Estimates for ideal, clean interfaces

AlTi4N3(0001) on top of Li2PdO2(001) was studied in surrogate r2SCAN+rVV10 (remark: this method failed a lab check: work of separation), where its work of separation equals 4.32 J/m².
Within surrogate r2SCAN+rVV10, a La(111) coating on Sn-terminated Zr2SnC(0001) (211 MAX type) (remark: this method has passed no lab check, and failed one on pairs that react) is found to have a work of separation of 2.7 J/m².
LaRh(010) on top of Ni3S2(01-12) was studied in surrogate r2SCAN+rVV10, where its work of separation equals 2.53 J/m².
Within surrogate r2SCAN+rVV10, Mo(100) on top of NbRuSb(110) (remark: this method failed a lab check: work of separation) is found to have a work of separation of 3.77 J/m².
KH(100) on top of FeS2(100) was studied in surrogate r2SCAN+rVV10, where its work of separation equals 0.44 J/m².
Within surrogate r2SCAN+rVV10, Im-3m W(110) on Fm-3m Rb2PtCl6(100) (remark: this method failed a lab check: work of separation) is found to have a work of separation of 0.48 J/m².
Within surrogate r2SCAN+rVV10, KCl(100) on top of TaRuSb(110) is found to have a work of separation of 0.52 J/m².
Hf5Si3(10-10) on top of Nd(0001) was studied in surrogate r2SCAN+rVV10, where its work of separation equals 2.8 J/m².
P21/c Co2Al9(001) on Pa-3 RuSe2(100) was studied in surrogate r2SCAN+rVV10 (remark: this method failed a lab check: work of separation), where its work of separation equals 1.92 J/m².
Within surrogate r2SCAN+rVV10, a Ca(111) coating on HfO2(111) (baddeleyite structure) (remark: this method failed a lab check: a work of adhesion's change between two substrates) is found to have a work of separation of 1.28 J/m².
a Rh(111) coating on MgGa2O4(001) (spinel type) was studied in surrogate r2SCAN+rVV10 (remark: this method failed a lab check: a work of adhesion's change between two substrates), where its work of separation equals 1.18 J/m².
Within surrogate r2SCAN+rVV10, Ag3Sn(100) on top of GdScO3(001) (remark: this method failed a lab check: work of separation) is found to have a work of separation of 0.92 J/m².
Within surrogate r2SCAN+rVV10, tetragonal YSi2(103) on top of SrTiO3(110) (remark: this method failed a lab check: work of separation) is found to have a work of separation of 1.09 J/m².
Ta(110) on Si3N4(0001) (α-silicon nitride structure) was studied in surrogate r2SCAN+rVV10 (remark: this method failed its lab check), where its work of separation equals 3.18 J/m².
R-3m SrCN2(01-12) on F-43m BAs(110) was studied in surrogate r2SCAN+rVV10, where its work of separation equals 0.35 J/m².
ZnSe2(110) on top of KYS2(10-14) was studied in surrogate r2SCAN+rVV10, where its work of separation equals 0.51 J/m².
Within surrogate r2SCAN+rVV10, Pnma BaI2(001) on Pnnm OsAs2(010) is found to have a work of separation of 0.52 J/m².
TiGe2(001) on top of CuAu(110) was studied in surrogate r2SCAN+rVV10, where its work of separation equals 2.4 J/m².
CaMg2As2(0001) on top of GaSb(111)A was studied in surrogate r2SCAN+rVV10, where its work of separation equals 0.87 J/m².
P63/mmc Ti2GaC(0001) on I4/mmm WSi2(110) was studied in surrogate r2SCAN+rVV10, where its work of separation equals 5 J/m².
Within surrogate r2SCAN+rVV10, CoGa3(001) on top of Ag2F(01-11) is found to have a work of separation of 1.86 J/m².
Within surrogate r2SCAN+rVV10, ZrRh3(110) on top of Zr5Te4(100) is found to have a work of separation of 3.45 J/m².
MgBr2(0001) on top of Y3TaO7(110) was studied in surrogate r2SCAN+rVV10, where its work of separation equals 0.32 J/m².
Au(100) on top of Cu2CdSnTe4(001) was studied in surrogate r2SCAN+rVV10 (remark: this method failed a lab check: work of separation), where its work of separation equals 1.11 J/m².